Neither calculated nor measured, every value below is a machine-learned model's estimate of what the named method would find. Some random noise has been added.

For reference, the ML-predicted HSE06 pairing energy for neutral defects (positive if bound) for a Cd–vacancy defect pair (Cd_In–Va_As) in CuAu-I ordered In0.5Ga0.5As (P-4m2, #115, long-range-ordered alloy) is about 1.41 eV.
The value we adopt for the ML-predicted HSE06 binding energy Eb (neutral pair from neutral constituents, isolated defects minus complex) of a La–Zr defect pair (LaAl–ZrAl) in θ-aluminum(III) oxide is about 0.5 eV.
In the case of S on O's site next to interstitial vanadium in bixbyite In2O3 (Ia-3), the pair binding energy (isolated defects minus complex) for neutral pair from neutral constituents from ML-predicted HSE06 is -0.09 eV.
The ML-predicted HSE06 value of the binding energy (positive if they attract) (between neutral defects) for the Ag_{i}–Pd_{i} complex in zinc-blende indium phosphide (F-43m) is 0.9 eV.
With the ML-predicted HSE06 functional, the E_bind (energy released on pairing) for neutral pair from neutral constituents for a vacancy of N next to W on Ga's site in wurtzite GaN (P63mc) works out to 0.4 eV.
According to ML-predicted HSE06, the binding energy (energy released when two neutral defects form a neutral pair) for the arsenic-on-Mo substitution and a single aluminum adatom on neighbouring sites in single-layer MoS2 equals 3.3 eV.
What does ML-predicted HSE06 give for the binding energy for neutral defects (energy cost of separating the pair) of a vacancy of Ga next to Nb on Ga's site in β-Ga2O3 (C2/m)? about 5.0 eV.
The short answer is that the ML-predicted HSE06 complex binding energy (neutral defects, > 0 is attractive) for a defect pair of the B interstitial and the O interstitial in zinc-blende ZnSe (F-43m, cubic) is 4.7 eV.
Checked the ML-predicted HSE06 pairing energy for neutral defects (> 0 is attractive) for Ta on Zr's site next to interstitial Pd in monoclinic ZrO2 (P21/c) and got 0.8 eV.
For a system consisting of the S_O–P_O pair in α-quartz germanium dioxide, the ML-predicted HSE06 complex binding energy (energy cost of separating the pair) for neutral defects is 0.8 eV.
ML-predicted HSE06 binding energy for neutral defects (energy released on pairing) for a defect pair of H substituting for O and Te substituting for O in cubic yttria: 1.0 eV.
For hydrogen incorporated on the carbon sublattice paired with chlorine incorporated on the carbon sublattice in zinc blende carborundum, we find the ML-predicted HSE06 pair binding energy (neutral pair from neutral constituents, positive if bound) to be 3.41 eV.
What does ML-predicted HSE06 give for the pairing energy (positive means attraction) for neutral defects of $\mathrm{Cd_{Ge}}$–$\mathrm{In_{Ge}}$ in rutile germania (P4$_2$/mnm)? -0.26 eV.
With the ML-predicted HSE06 functional, the E$_{bind}$ (positive = bound) for neutral pair from neutral constituents for the $\mathrm{Cr_{i}}$-$\mathrm{Cr_{i}}$ associate in 3C-CSi works out to about 2.04 eV.
As for a single zirconium adatom next to a single tantalum atom replacing Te in single-layer MoTe2, the neutral binding energy (referenced to the two isolated neutral defects, positive if pairing is favoured) with ML-predicted HSE06 comes out at 1.3 eV.
Result for a copper–sodium defect pair (Cu(Al)–Na(i)) in rhombohedral LaAlO3 (#167), ML-predicted HSE06 level, pairing energy for neutral pair from neutral constituents (isolated defects minus complex): 4.0 eV.
